# ML estimates (not calculations)

tetragonal Ba₅Pd₂As (#140) by ML-DFT (r2SCAN) => states at the Fermi level 0.641 per eV per atom
orthorhombic TaRh₄Mn₃ (#47) by ML-DFT (r2SCAN) => states at the Fermi level 0.315 per eV per atom
orthorhombic V₃MoRu₂ (#65) by ML-DFT (r2SCAN) => states at the Fermi level 0.75 per eV per atom
orthorhombic La₄Lu₃Ge₃Au₂ (#35) by ML-DFT (r2SCAN) => states at the Fermi level 0.615 per eV per atom
orthorhombic ZrTaMo₂ (#44) by ML-DFT (r2SCAN) => states at the Fermi level 0.79 per eV per atom
monoclinic InAs₂Se₆ (#15) by ML-r²SCAN+rVV10 => states at the Fermi level 0.200 per eV per atom
triclinic CaLuZn₄Co₃Rh₂ (#1) by ML-DFT (r2SCAN) => states at the Fermi level 0.424 per eV per atom
Sr2CdBi2Sb3 (P-6m2) by ML-r²SCAN+rVV10 => states at the Fermi level 0.351 per eV per atom
monoclinic Ra₅NiN (#15) by ML-DFT (r2SCAN) => states at the Fermi level 0.564 per eV per atom
hexagonal BaZnGa (#187) by ML-DFT (r2SCAN) => states at the Fermi level 0.677 per eV per atom
Sr6La3Th2Zn20Pt9 (P-43n) by ML-DFT (r2SCAN) => states at the Fermi level 0.501 per eV per atom
tetragonal YZr₂Co₁₂Ge₃ (#107) by ML-DFT (r2SCAN) => states at the Fermi level 0.636 per eV per atom
Ni2HfTe4 (C2/m) by ML-DFT (r2SCAN) => states at the Fermi level 0.515 per eV per atom
ZrCoGa3 (Cmc21) by ML-DFT (r2SCAN) => states at the Fermi level 0.425 per eV per atom
tetragonal Ca₂LaMg₃ (#123) by ML-DFT (r2SCAN) => states at the Fermi level 0.81 per eV per atom
orthorhombic Pd₆Ir₅Ag (#65) by ML-DFT (r2SCAN) => states at the Fermi level 1.14 per eV per atom